Estimates, from a fitted model

Table. ML-estimated room-temperature thermal conductivity [W/mK].
CuCr1.03Sn0.97S4 is 1.3
BaHfSb2O8 is 3.2
BaSr2B4O9 is 2.2
Ag2SiSe3 is 0.22
cubic Ti4InSe8 (space group F-43m) is 1.1
Cr0.8CuSn1.2S4 is 1.2
CaP is 4.0
K2YLuF8 is 2.7
ZrTlCuF7 is 1.1
Au2S3 is 3.1
SbSe2 is 1.3
B5Fe3Te12 is 3.2
BaIn2GeSe6 is 0.54
KAg5Te3 is 0.21
Cs2SbSO4F3 is 0.65
K2Rh12As7 is 10
SnNi2Sb is 48
Mg0.25Mn0.75PS3 is 3.4
Li3Ni3Sb4 is 22
CoEuSeCl2 is 1.4
NiCr2Te4 is 1.6
Ba3S4O11 is 2.4
Dy4Rh4Sb is 18
Ba4Zr3Ge2PtO16 is 1.5
VSi is 22
Ca2Mg2As3 is 3.1
FeC2 is 48
trigonal MnSr2Bi2 (space group P-3m1) is 1.4
SmCd2Sb2 is 1.9
Zn2MgTe3 is 3.7
Al0.6B0.4N is 25
Y0.99Nd0.01VO4 is 9